# Surrogate-model predictions for possibly hypothetical materials (not calculations)

A neutral missing N atom in Zn2HfTa3N6 (P63/mcm) (in the nitrogen-rich limit) was studied in ML-r²SCAN, where its formation enthalpy equals 2.54 eV.

A neutral missing Se atom in Fr2FeSe2 (Ibam) (in the selenium-rich limit) was studied in ML-r2SCAN+rVV10, where its formation enthalpy equals 4.02 eV.

Within ML-r2SCAN+rVV10, a neutral As vacancy in Ga2SbAs (I-42d) (As-rich) is found to have a formation enthalpy of 3.46 eV.

Within ML-r²SCAN, a neutral missing B atom in CaB (Cmcm) (in the boron-rich limit) is found to have a formation enthalpy of 1.77 eV.